Neither calculated nor measured, every value below is a machine-learned model's estimate of what the named method would find. Some random noise has been added.

What does ML-estimated HSE06 give for the pair binding energy (energy of the isolated neutral defects minus that of the neutral pair) of a single B interstitial immediately neighbouring substitutional Ca on the Si site in silicon? about 3.3 eV.
For reference, the ML-estimated r2SCAN+rVV10 relaxed adhesion energy (work per area to split the interface, minimized over which surface keeps the impurity) for a layer of Ir(111) on a substrate of GeO2(0001) (quartz structure) with an amount of Cr equivalent to 1/3 ML sandwiched between them (remark: this method failed a lab check: a work of adhesion's change between two substrates) is about 1.0 J/m².
In the ML-estimated HSE06 description of a pair of adjacent defects in silicon comprising the Mg-on-Si substitution and the Na-on-Si substitution, the neutral-state binding energy is 2.26 eV.
Next is the 1NN complex of F substituting for As with the Ga vacancy in GaAs, where ML-estimated HSE06 puts the neutral-pair binding energy at 2.9 eV.
For the Al2TeV complex in Si (Fd-3m) (remark: all defects neutral), the total vacancy-dopant binding energy expected from ML-estimated HSE06 is about 5.5 eV.
The entry for a single Ti interstitial and substitutional P on the O site in adjacent positions in the rutile TiO2 lattice records the ML-estimated HSE06 pair binding energy (neutral charge states, negative if unbound) as 1.48 eV.
Within the ML-estimated HSE06 approximation, the association energy (energy released on pairing, with all species neutral) for F on the Se sublattice directly beside an extra Cu atom between lattice sites in WSe2 (P63/mmc) takes the value 0.4 eV.
The ML-estimated r2SCAN relaxed separation work (lower of the values for leaving the impurity on the film or on the substrate) for the Ag(111)/Si-ended V3Si(111) (A15 structure) boundary decorated with 1.1e15 atoms/cm² of S (remark: not checked against measurements) is about 0.5 J/m2.
Result for a single Sc atom replacing Mg directly beside interstitial Cr in MgO, ML-estimated HSE06 level, association energy (energy released on pairing, with all species neutral): about 0.9 eV.
